Within ML-DFT (r2SCAN), PdTa<sub>3</sub>Si<sub>2</sub> (Fmm2) is found to have an elastic tensor component C<sub>44</sub> of 120.5 GPa.

ScTa<sub>2</sub>Mn<sub>5</sub>W<sub>3</sub> (Fm-3m) was studied in ML-DFT (r2SCAN), where its elastic tensor component C<sub>44</sub> equals 97.4 GPa.

Within ML-r2SCAN+rVV10, MgCd4Te5 (R3m) is found to have an elastic tensor component C<sub>44</sub> of 10.8 GPa.

Within ML-r2SCAN+rVV10, ZnGaSbS (R3m) is found to have an elastic tensor component C<sub>44</sub> of 26.7 GPa.

TiAl<sub>5</sub>Fe<sub>2</sub>Ni<sub>3</sub>Pt<sub>2</sub> (P4/mmm) was studied in ML-DFT (r2SCAN), where its elastic tensor component C<sub>44</sub> equals 99.9 GPa.

Within ML-DFT (r2SCAN), Ti3Nb3Si2 (R32) is found to have an elastic tensor component C<sub>44</sub> of 68.9 GPa.

Within ML-DFT (r2SCAN), Ti2AlVO8 (Cmmm) is found to have an elastic tensor component C<sub>44</sub> of 116.0 GPa.

La<sub>2</sub>MgPdO<sub>6</sub> (P1) was studied in ML-r2SCAN+rVV10, where its elastic tensor component C<sub>44</sub> equals 71.4 GPa.